Approximate values from a learned model for materials that may not exist (not first-principles results):

Calculations on amorphous Si34Al30N22Zr14 oxide with ML-DFT (r2SCAN) (remark: a learned potential made the glass) yield a static dielectric constant of 7.26.

Calculations on amorphous gallium-platinum-nitrogen-hydrogen (33 at.% Ga, 5 at.% Pt, 22 at.% N and 40 at.% H, density 2.040 g/cm³) with ML-r2SCAN+rVV10 (remark: a learned potential made the glass) yield a Young's modulus E of 89 GPa.

With an ML model of a learned potential, we obtain for amorphous Ta18.3La7.9Si5.4O68.4 a specific mass of 6.09 g/cm^3.

With ML-DFT (r2SCAN), we obtain for trigonal Al2Ga2NbNi29W2 (P-3m1) an electrical resistivity at 300 K of 42.1 micro-ohm cm.

With ML-r2SCAN+rVV10, we obtain for amorphous germanium-tellurium-selenium (18 at.% Ge, 58 at.% Te and 24 at.% Se) (remark: a learned potential made the glass) a gravimetric density of 5.13 g/cm^3.

With ML-r2SCAN+rVV10, we obtain for triclinic Er2Ge12H22O23 (P1) an effective mass of electrons of 2.48 m0.

Calculations on a NbRh contact on AlGaAs2(110) with ML-r2SCAN with HSE06 band edges (remark: this method failed a lab check) yield an Ec − EF at the interface of 0.82 eV.

With ML-hybrid DFT (HSE06), we obtain for the trigonal F6KLiSn(0001) surface (P-31c) (from the bulk band edges) an ionization potential of 9.15 eV.

With ML-r2SCAN+rVV10, we obtain for amorphous Si29.9Lu4.1O66 (remark: a learned potential made the glass) a gravimetric density of 2.91 g/cm^3.

With ML-r2SCAN+rVV10 with HSE06 band edges, we obtain for the F_Te defect in monoclinic Al2GaTe3 (C2/m) (growth conditions most conducive to defect formation) (remark: further charges may be stable) a formation energy ΔEf with the Fermi level at the center of the bandgap of 1.83 eV.

Calculations on MnPt3Se8 (P2/m) with ML-hybrid DFT (HSE06) yield a formation enthalpy of -0.50 eV atom⁻¹.

Calculations on Sc2TaC2P (P63mc) with ML-DFT (r2SCAN) yield a formation enthalpy of -0.97 eV atom⁻¹.

With ML-rev-vdW-DF2, we obtain for monoclinic Ba2K3LiSe4 (C2/m) a predicted VBM–CBM gap of 2.18 eV.

Calculations on the (21-30) surface of CaInAsO (P63mc) (from the bulk band edges) with ML-hybrid DFT (HSE06) yield an ionization potential of 4.46 eV.

Calculations on a largely disordered TaZn/a-HfO2 gate stack, interfacial oxygen 4.5 nm⁻² with ML-DFT (r2SCAN) (remark: a learned potential made the glass; this method failed a lab check) yield an EWF of 4.04 eV.

Calculations on the N_Se defect in trigonal Pt2Se3Tl (P-3m1) with ML-r2SCAN with HSE06 band edges (remark: further charges may be stable) yield a transition level ε(+/0) measured from the VBM of 0.04 eV.

Calculations on the tetragonal Au2Co10CuPd2Sc(102) surface (I-42m) with ML-DFT-PBEsol yield a WF of 4.58 eV.

With ML-r2SCAN with HSE06 band edges, we obtain for a LaIr5 contact on diamond(110) (remark: this method failed a lab check) an Ec − EF at the interface of 4.09 eV.

With ML-r2SCAN+rVV10 with HSE06 band edges, we obtain for a cubic BaO(100)/monoclinic PbTi3O7(100) heterostructure a valence band step from PbTi3O7 to BaO of 0.53 eV.

With an ML model of a dielectric-dependent hybrid + SOC, we obtain for a Pb0.5Ba0.5ZrO3/BiScO3 heterostructure (substrate: PbHf0.75Sn0.25O3(001)) (remark: this method failed a lab check) a conduction band step from Ba0.5Pb0.5ZrO3 to BiScO3 of -0.70 eV.

Calculations on Pbcn Rh2S3(100) on P42/mnm TiO2(100) with ML-r2SCAN+rVV10 with HSE06 band edges yield a valence band step from TiO2 to Rh2S3 of 2.43 eV.

Calculations on the triclinic Au4CdPd7(001) surface (P-1) with ML-RPBE yield a WF of 4.95 eV.

With ML-DFT (r2SCAN), we obtain for triclinic AsGaO5Si (P1) a static dielectric constant κ of 6.41.

Calculations on orthorhombic Co2Fe5MnRuSc3 (Imm2) with ML-DFT (r2SCAN) yield a B0 of 134 GPa.

With ML-r2SCAN+rVV10, we obtain for monoclinic CKNSe (P21/c) (remark: without LO-TO splitting) a highest Γ-point phonon frequency of 2157 cm⁻¹.

Calculations on the rhombohedral CdMgSSe(11-20) surface (R3m) (from the bulk band edges) with ML-r2SCAN+rVV10 yield an ionization potential of 5.95 eV.

With ML-r2SCAN+rVV10, we obtain for a hexagonal MoTe2(0001)/cubic BaF2(110) stack (remark: this method failed a lab check) a work of separation of 0.24 J m-2.

Calculations on triclinic Au3B2S3Se2Tl (P-1) with ML-DFT (r2SCAN) yield a high-frequency dielectric constant ε∞ of 6.86.

With ML-RPBE, we obtain for the (211) surface of La4InTe3 (Pm-3m) an adsorption energy of atomic hydrogen at the GGA-RPBE level of -0.28 eV.

Calculations on the monoclinic Tl2Na(SeO4)2·6H2O(010) surface (P21/c) (from the bulk band edges) with ML-hybrid DFT (HSE06) yield an ionization potential of 7.54 eV.

With ML-DFT (r2SCAN), we obtain for the rhombohedral B6NbTi2(10-14) surface (R-3m) a specific surface energy of 3.01 J m-2.

Calculations on trigonal Ba3K2O15Sb2W2 (P-3m1) with ML-DFT (r2SCAN) yield a B0 of 95 GPa.